ML estimates for materials that may not exist (not calculations).

Si2GeTe2 (P21/c) was studied in ML-r²SCAN+rVV10, where its hole effective mass m$_p$* equals 0.54 m_e.
triclinic LaScTlSbS$_5$ (P$\bar{1}$) was studied in ML-r²SCAN+rVV10, averaged at 300 K, where its avg. m$_h$* equals 1.01 m_e.
CsCuH3 (P-1) was studied in ML-r2SCAN, where its hole effective mass m$_p$* equals 1.61 m_e.
Within ML-r2SCAN, NaYbIrH6 (F-43m) is found to have a hole effective mass m$_p$* of 31.3 m_e.